Rough figures, taken from calculations and perturbed at random.

For Bi2Te2Se on HfNBr, approximate r2SCAN+rVV10 with HSE06 band edges gives the conduction-band offset (Bi2Te2Se minus HfNBr) as about -1.46 eV.
At the approximate HSE06 + SOC level, the conduction-band offset (AlSb minus Al0.25Ga0.75As0.25Sb0.75) for the Al0.25Ga0.75As0.25Sb0.75/aluminum antimonide heterojunction, pseudomorphic on AlSb(001) is 0.78 eV.
When Al-site Ge next to Al-site Zn (Ge_Al–Zn_Al) in alpha-aluminum(III) oxide (R-3c, rhombohedral) is treated with approximate r2SCAN, the E(+1/+2) - E_VBM is about 0.03 eV.
Based on approximate HSE06, the metastable E_CBM - E(0/+1) for S-site Cl next to interstitial H (Cl_S–H_i) in 2H-tungsten(IV) sulfide is estimated at 1.43 eV.
For the Al host with Ga solute at T = 450 K, the segregation energy at the most favorable site at the approximate r2SCAN level of theory is -0.3 eV.
For the hafnium oxide/In3Cu interface (remark: a learned potential made the glass), the unrelaxed interfacial separation energy per unit area expected from approximate r2SCAN is about 0.67 J m⁻².
As for the Ni host with Te solute at T = 800 K, the segregation energy at the most favorable site with approximate r2SCAN comes out at -1.2 eV.
For the yttrium platinum antimonide (100)/magnesium germanium phosphide (110) interface, the approximate r2SCAN+rVV10 with HSE06 band edges valence-band offset (YPtSb minus MgGeP2) is 1.15 eV.
We consider MoSe2 on Bi2Te3 (remark: this method failed a lab check: barrier for holes), for which the approximate r2SCAN+rVV10 with HSE06 band edges valence-band offset (Bi2Te3 minus MoSe2) is about 0.06 eV.
For Mo-site Ti next to a S-site vacancy (Ti_Mo–V_S) in 2H-moly disulfide, the approximate HSE06 binding energy Eb (neutral defects, > 0 is attractive) is 0.18 eV.
The approximate r2SCAN number for the minimum energy found with respect to the nearest pair for charge +1 and defect–defect distance 4.77 Å of F on O's site next to Ti on Hf's site in monoclinic HfO2 (P21/c) is about 0.11 eV.
In the approximate HSE06 description of substitutional B next to substitutional In (B_Ge–In_Ge) in diamond-cubic germanium, the binding energy Eb (Fermi level at the valence band maximum, > 0 is attractive) is about -0.09 eV.
For a zirconium silicon selenide contact to single-layer MoSSe (Se side down) (remark: this method failed a lab check: a barrier's change between two contacts, against spectra), approximate r2SCAN+rVV10 with HSE06 band edges gives the Schottky barrier Φn as 1.5 eV.
